These notes report only estimates from a machine-learned model of what the named methods would give, not calculations or measurements. Some random noise has been added.

Applied to a defect pair in Sc2O3 with interstitial O next to the Al interstitial, surrogate HSE06 gives the complex binding energy (sum of the two neutral formation energies minus that of the neutral pair) as 6.0 eV.
For the pair binding energy (neutral charge states, negative if unbound) of zinc-blende GaSb containing the N_i defect and Nb at an interstitial site as nearest neighbours, surrogate HSE06 yields 2.63 eV.
Within surrogate HSE06, the pair binding energy (energy of the isolated neutral defects minus that of the neutral pair) for the O-on-S substitution adjacent to one Hf atom in place of a host Zn atom in ZnS comes to about 1.70 eV.
If surrogate HSE06 is used for the Al interstitial directly beside Cl on the O sublattice in rutile GeO2, the resulting pair binding energy (neutral charge states, negative if unbound) is -1.2 eV.
In this work, the pair dissociation energy (energy needed to split the neutral pair into isolated neutral defects) for a complex of interstitial Zn and Bi substituting for O at nearest-neighbour separation in ZrO2 at the surrogate HSE06 level is 2.02 eV.
The value we adopt for the surrogate HSE06 neutral-pair binding energy of the first-neighbour pair formed by a single Sr atom replacing Ga and an interstitial Sc atom in zinc-blende GaP is 2.96 eV.
For the pair binding strength (energy by which the neutral pair lies below its separate neutral constituents) for the first-neighbour pair formed by the Nb interstitial and the N_Te substitutional defect in CdTe (F-43m), the surrogate HSE06 value is 3.2 eV.
Method: surrogate HSE06; property: binding energy (energy released when two neutral defects form a neutral pair); structure: the Ru interstitial next to Bi at a site normally held by O in monoclinic ZrO2; value: about 3.5 eV.
Our surrogate HSE06 estimate of the binding energy (energy released when two neutral defects form a neutral pair) for substitutional Si on the F site and a single Mo interstitial side by side in CaF2 (Fm-3m) is 3.74 eV.
